At the ML-r2SCAN level, Sc$_4$AuSbN (space group P4$_2$/mcm) shows a shear modulus of 58 GPa.
According to ML-r2SCAN, BaPd2F6 (space group I4/mmm) has a formation energy of -2.28 eV per atom.